Rh$_4$SiGe$_3$ (space group Pm, No. 6) was studied in ML-DFT (r2SCAN), where its estimated band gap equals 0.00 eV.